Estimates, from a fitted model

Columns: ML-estimated elastic constant C44 [GPa]; ML-estimated highest phonon frequency [THz]; ML-estimated total thermal conductivity [W/(m K)]
Na0.99Se0.01Cl: 12.5 4.99 5.4